amorphous In₂₂Ge₇₈ (at.%) by ML-r²SCAN+rVV10 (remark: a learned potential made the glass) -> material density 5.8 g/cm³